These calculated values have been blurred a little, so none is exact.

With approximate r2SCAN meta-GGA, the segregation energy relative to bulk silicon for Bi_Ge or Bi_Si at the Si0.75Ge0.25/Si(001) interface (1.69 x 10^14 cm^-2) (remark: the alloy is an ordered stand-in) is about -0.07 eV.
Next is interstitial Pt (Pt_i) diffusion in gallium sesquioxide (C2/m, No. 12, β-phase, neutral charge state), where approximate r2SCAN meta-GGA puts the barrier to migration in the [0 1 0] direction at about 1.12 eV.
For the segregation energy relative to bulk germanium of Pb in place of Ge or Si at the interface of Ge on Si0.25Ge0.75(001) (1.59×10¹⁴ per cm²) (remark: the alloy is an ordered stand-in), approximate r2SCAN meta-GGA yields 0.02 eV.
For a complex of a substitutional Be impurity at the B site and a substitutional Si impurity at the As site in zinc-blende boron monoarsenide, the E_CBM - E(−/2−) expected from approximate HSE06 hybrid DFT is 0.69 eV.
Question: For a complex of a substitutional N impurity at the O site and a substitutional Si impurity at the Sc site in bixbyite scandium sesquioxide, what is the E(3+/2+) - E_VBM in approximate r2SCAN meta-GGA? Answer: about 1.11 eV.
For a system consisting of WTeSe on MoSe2, the approximate r2SCAN+rVV10 with HSE06 band edges ΔEc (WTeSe relative to MoSe2) is -0.37 eV.
[approximate r2SCAN meta-GGA] The interfacial segregation energy relative to bulk Al0.25Ga0.75As for O in place of As at the interface of Al0.25Ga0.75As on GaAs(001) (1.56×10¹⁴ per cm²) is 0.04 eV.
